Estimated by a model fitted to DFT

{"formula": "alpha-Al2O3", "sg": "R-3c", "case": "V_Al-Cu_i", "xc": "ML-predicted HSE06", "remark": "shallow levels aren't counted", "ε(-/2-) − Ev [eV]": 4.08}
{"formula": "2H-WSe2", "sg": "P63/mmc", "case": "interstitial Cu next to interstitial K", "xc": "surrogate HSE06", "remark": "shallow levels aren't counted", "ε(2+/+) − Ev [eV]": 0.99}
{"formula": "cubic Sc2O3", "sg": "Ia-3", "case": "Lu_Sc-Cl_i", "xc": "ML-predicted HSE06", "remark": "shallow levels aren't counted", "ε(+/0) − Ev [eV]": 2.96}
{"formula": "rutile SnO2", "sg": "P42/mnm", "case": "Sc on Sn's site next to a vacancy of O", "xc": "estimated HSE06", "remark": "shallow levels aren't counted", "ε(+/0) − Ev [eV]": 2.83}
{"formula": "argutite (GeO2)", "case": "As_Ge-S_O", "xc": "ML-estimated HSE06", "remark": "shallow levels aren't counted", "ε(+/-) − Ev [eV]": 3.44}
{"formula": "HfO2", "sg": "Pca21", "case": "Lu on Hf's site next to a vacancy of Hf", "xc": "ML-estimated HSE06", "remark": "shallow levels aren't counted", "ε(3-/5-) − Ev [eV]": 2.18}
{"formula": "monoclinic ZrO2", "case": "Cu_i-Cu_i", "xc": "ML-HSE06", "remark": "shallow levels aren't counted", "ε(2+/0) − Ev [eV]": 4.25}
{"formula": "GaAs", "case": "Hf_Ga-S_As", "xc": "ML-HSE06", "remark": "shallow levels aren't counted", "ε(2+/0) − Ev [eV]": 1.04}
{"formula": "bixbyite In2O3", "case": "P_O-Ti_In", "xc": "ML-estimated HSE06", "remark": "shallow levels aren't counted", "ε(4+/2+) − Ev [eV]": 1.43}
{"formula": "GaN", "case": "Li_Ga-Sr_Ga", "xc": "estimated HSE06", "remark": "shallow levels aren't counted", "ε(0/2-) − Ev [eV]": 1.38}
{"formula": "molybdenite (MoS2)", "sg": "P6_3/mmc", "case": "Al_Mo-Mo_S", "xc": "ML-predicted HSE06", "remark": "shallow levels aren't counted", "ε(0/-) − Ev [eV]": 0.27}
{"formula": "cubic Y2O3", "sg": "Ia-3", "case": "Hf on Y's site next to P on Y's site", "xc": "estimated HSE06", "remark": "shallow levels aren't counted", "ε(2-/3-) − Ev [eV]": 5.22}
{"formula": "Si", "case": "C_i-Cl_i", "xc": "ML-HSE06", "remark": "shallow levels aren't counted", "ε(+/0) − Ev [eV]": 0.46}
{"formula": "wurtzite BeO", "case": "Ga_O-Zn_Be", "xc": "ML-HSE06", "remark": "shallow levels aren't counted", "ε(2-/3-) − Ev [eV]": 7.55}
{"formula": "InGaZnO4", "sg": "P2/m", "case": "Ag_Zn-P_O, long-range-ordered alloy", "xc": "ML-estimated HSE06", "remark": "shallow levels aren't counted", "ε(0/-) − Ev [eV]": 2.33}
{"formula": "hafnon (HfSiO4)", "case": "Ge_Si-Hf_i", "xc": "ML-HSE06", "remark": "shallow levels aren't counted", "ε(2-/3-) − Ev [eV]": 7.02}
{"formula": "2H-WS2", "case": "Cl_S-V_S", "xc": "ML-predicted HSE06", "remark": "shallow levels aren't counted", "ε(+/0) − Ev [eV]": 0.49}
{"formula": "Cu2O", "sg": "Pn-3m", "case": "C on O's site next to Sn on Cu's site", "xc": "ML-predicted HSE06", "remark": "shallow levels aren't counted", "ε(0/-) − Ev [eV]": 1.41}
{"formula": "diamond (C)", "case": "Li_i-Na_i", "xc": "surrogate HSE06", "remark": "shallow levels aren't counted", "ε(+/0) − Ev [eV]": 3.38}
{"formula": "HfZrO4", "sg": "Pc", "case": "V_O-K_i, long-range-ordered alloy", "xc": "ML-predicted HSE06", "remark": "shallow levels aren't counted", "ε(+/0) − Ev [eV]": 4.78}
{"formula": "4H-SiC", "sg": "P6_3mc", "case": "Ca_C-Ru_Si", "xc": "ML-estimated HSE06", "remark": "shallow levels aren't counted", "ε(+/0) − Ev [eV]": 1.19}
{"formula": "α-SnO", "case": "Al_Sn-Cd_Sn", "xc": "surrogate HSE06", "remark": "shallow levels aren't counted", "ε(+/-) − Ev [eV]": 0.17}
{"formula": "sinoite (Si2N2O)", "case": "Cl_N-P_Si", "xc": "estimated HSE06", "remark": "shallow levels aren't counted", "ε(-/2-) − Ev [eV]": 6.05}
{"formula": "wurtzite AlN", "sg": "P63mc", "case": "Ga on Al's site next to interstitial C", "xc": "ML-predicted HSE06", "remark": "shallow levels aren't counted", "ε(-/2-) − Ev [eV]": 3.89}
{"formula": "h-BN", "sg": "P63/mmc", "case": "Be on B's site next to Sr on B's site", "xc": "ML-estimated HSE06", "remark": "shallow levels aren't counted", "ε(0/-) − Ev [eV]": 2.44}
{"formula": "tetragonal SrTiO3", "case": "Mo_Sr-Co_i", "xc": "ML-predicted HSE06", "remark": "shallow levels aren't counted", "ε(4+/3+) − Ev [eV]": 1.89}
{"formula": "zinc-blende SiGe", "case": "S_Ge-F_i, long-range-ordered alloy", "xc": "estimated HSE06", "remark": "shallow levels aren't counted", "ε(+/-) − Ev [eV]": 1.01}
{"formula": "β-Ga2O3", "case": "Zn_Ga-O_i", "xc": "ML-HSE06", "remark": "shallow levels aren't counted", "ε(2+/+) − Ev [eV]": 0.46}
{"formula": "beta-Si3N4", "sg": "P6_3/m", "case": "Fe_Si-N_i", "xc": "ML-predicted HSE06", "remark": "shallow levels aren't counted", "ε(-/2-) − Ev [eV]": 3.49}
{"formula": "zircon-type ZrSiO4", "case": "Re_Zr-Y_Zr", "xc": "ML-HSE06", "remark": "shallow levels aren't counted", "ε(0/-) − Ev [eV]": 4.27}
{"formula": "zinc-blende GaSb", "sg": "F-43m", "case": "Li on Ga's site next to Li on Ga's site", "xc": "estimated HSE06", "remark": "shallow levels aren't counted", "ε(3-/4-) − Ev [eV]": 0.44}
{"formula": "rutile (TiO2)", "case": "Hf_Ti-Y_Ti", "xc": "ML-HSE06", "remark": "shallow levels aren't counted", "ε(+/0) − Ev [eV]": 0.36}